Machine-learning estimates, not calculations

| compound | theory | remark | ideal work of separation [J m⁻²] |
|---|---|---|---|
| R-3m LiPb(10-11) on Pbca ZnAs(001) | ML-r2SCAN+rVV10 | this method failed a lab check: work of separation | 0.98 |
| C2/m TaSb2(10-1) on R-3m AgScO2(0001) | ML-r2SCAN+rVV10 | this method failed a lab check: work of separation | 1.43 |
| body-centered cubic Nb(110)/tetragonal Nb₅Te₄(110) | ML-r2SCAN+rVV10 | - | 2.23 |
| NiSi₂(111) (fluorite structure) covered by Pt(111) | ML-r2SCAN+rVV10 | this method has passed no lab check, and failed one on pairs that react | 4.11 |